Al2Ge2O7 [Fdd2] / ML-HSE / electronic permittivity: 2.92
InAlP (In fraction 0.9375)–HgMgS (Hg fraction 0.5625) heterointerface on a (001) InP substrate / ML-HSE06 + spin-orbit coupling (remark: this method failed a lab check) / electron barrier from the first layer into the second: -0.45 eV
(10-14)-oriented trigonal Ge(SeO3)2 surface [P-3] / ML-r2SCAN+rVV10 / surface energy: 0.58 J/m2
monoclinic Ba2SrTeO6 [C2/m] / ML-r²SCAN / mean electron effective mass: 0.49 m_e
HfIr3/c-BN(110) contact / ML-r2SCAN with HSE06 band edges (remark: this method failed a lab check) / electron barrier: 3.07 eV
rhombohedral Ti4Pd2Zn [R-3m] / ML-r²SCAN / plasma frequency: 2.69 eV
Ca2Si(001)/MgF2(101) / ML-r2SCAN+rVV10 with HSE06 band edges / valence offset (film less substrate): 6.96 eV
AgGaSe2 [I-42d], Ag migration by the vacancy mechanism, charge: 1, path: the easiest / ML-r2SCAN+rVV10 on a learned potential's paths / migration barrier: 0.46 eV